# Machine-learning estimates for known or invented materials

At the ML-DFT-HSE06 level, CaNa2GeO4 (I-4) shows an electronic part of the relative permittivity (ε_el) of 2.56.